Estimated by a model fitted to DFT

ML-estimated HSE06 gives the nearest-neighbour configuration of a single Nb atom replacing Hf and a single B atom replacing Hf in monoclinic HfO2 (P21/c) a binding energy (positive if they attract) (B_Hf(-1) + Nb_Hf(-1) → B_Hf–Nb_Hf(-2)) of 0.09 eV. ML-estimated HSE06 predicts that substitutional La on the Ga site as a nearest neighbour of one Cu atom in an interstitial position in zinc-blende GaAs (F-43m) has a binding energy (positive if they attract) (La_Ga(0) + Cu_i(+1) → La_Ga–Cu_i(+1)) of 0.22 eV. surrogate HSE06 gives C on Ga's site next to Cl on O's site in beta-Ga2O3 a binding energy (positive if they attract) (Fermi level at mid-gap) of 0.4 eV. ML-estimated HSE06 predicts that a vacancy on the O site beside Sb at an Al site in θ-Al2O3 has a binding energy (attraction positive) for Sb_Al(0) + v_O(0) → Sb_Al–v_O(0) of 1.83 eV. ML-predicted HSE06 gives the Mg_Al-P_N complex in 2H-AlN an energy gain upon Mg_Al(0) + P_N(+3) → Mg_Al–P_N(+3) of 2.31 eV. estimated HSE06 predicts that Ta substituting for Ga paired with an Y atom occupying a Ga site in wurtzite GaN (P63mc) has a binding energy for all-neutral constituents of 0.26 eV.